# Learned estimates of DFT results for possibly hypothetical materials (not first-principles results)

[ML-PBEsol] Al21Ga2Zr6 (space group #225): resistivity ρ at 300 K = 27.0 uOhm cm
[ML-r2SCAN+rVV10] amorphous Si88W12 (density 2.399 g/cm³) (remark: a learned potential made the glass): Young's modulus = 131 GPa
[ML-r2SCAN+rVV10] (101) CdCl5Li2Rb surface (space group #1): E_surf = 0.31 J/m2
[ML-r2SCAN] HfW2 on Si(111), with segregated Sb: specific interface energy γi = 0.56 J/m2
[ML-LDA] AsMgPd (space group #42): shear modulus G = 28.0 GPa
[ML-HSE06] ScVO4 (space group I41/amd), N on O's site (remark: further charges may be stable): E(+/0) - E_VBM = 1.74 eV
[ML-r2SCAN and r2SCAN+rVV10] AgK3Se8Sn3 (space group #125): static dielectric constant κ = 9.4
[ML-r2SCAN+rVV10 with HSE06 band edges] Cr(110)/InSe monolayer (remark: this method failed a lab check): n-SBH = 0.93 eV
[ML-r2SCAN+rVV10 with HSE06 band edges] TiSi2(021) (Cmcm)/In6S7(001) stack (remark: this method failed a lab check): n-SBH = 0.11 eV
[ML-r2SCAN+rVV10] RuAl(110)/Ag2SO4(011) interface (remark: this method failed a lab check): work of separation per unit area = 1.66 J/m2
[ML-r2SCAN with HSE06 band edges] Mg4N4Zr (space group #2), Co dopant on a Zr site (remark: further charges may be stable): E(0/−) - E_VBM = 1.67 eV
[ML-r2SCAN] Y18Ni3GePd7 (space group C2/c), (001) surface: E_vac − EF = 3.13 eV
[ML-r2SCAN] C6Cs2IrLiN6 (space group #225): incompressibility = 31.7 GPa
[ML-r2SCAN+rVV10 with HSE06 band edges] Cu(111) on CdF2(111) (fluorite structure): n-SBH = 0.60 eV
[ML-HSE06] Ag2CuKTe2 (space group #12): estimated energy band gap = 0.96 eV
[ML-r2SCAN] LuNaO8W2 (space group #82): shear modulus G = 40.3 GPa